crystal	space group	system	method	remark	result
CaSb2O6	P-31m	Si on Sb's site, in the growth that favours it most	ML-r2SCAN with HSE06 band edges	further charges may be stable	midgap formation energy 2.19 eV
SrLaAgSe2S	Cmcm	Pd dopant on a La site (PdLa), growth conditions most conducive to defect formation	ML-r2SCAN+rVV10 with HSE06 band edges	further charges may be stable	midgap formation energy 1.59 eV
ordered Ca0.5Ba0.5O	Pna2_1	native Ba interstitial (Ba_i), growth conditions most conducive to defect formation	ML-r2SCAN with HSE06 band edges	further charges may be stable	midgap formation energy 0.95 eV
Li3BO3	P21/c	Be on B's site, in the growth that favours it most	ML-r2SCAN with HSE06 band edges	further charges may be stable	midgap formation energy -0.21 eV
Al2Se3	Fddd	Br dopant on a Se site (BrSe)	an ML model of the study of a defect (r2SCAN, against HSE06's band edges)	further charges may be stable	formation energy of the defect with the Fermi level at mid-gap, under growth conditions that favour it -0.05 eV
La4Sb3H3	I-43d	Se dopant on a Sb site (SeSb)	an ML model of the study of a defect (r2SCAN, against HSE06's band edges, with one trapped carrier's self-interaction removed)	further charges may be stable	formation energy of the defect with the Fermi level at mid-gap, under growth conditions that favour it 0.17 eV
CsNpSeS	P-3m1	Sb dopant on a S site (SbS), growth conditions most conducive to defect formation	ML-r2SCAN with HSE06 band edges	further charges may be stable	midgap formation energy 0.85 eV
Ca2MnZnSe4	I-42m	Ca on the Zn site (CaZn), growth conditions most conducive to defect formation	ML-r2SCAN+rVV10 with HSE06 band edges	further charges may be stable	midgap formation energy 0.82 eV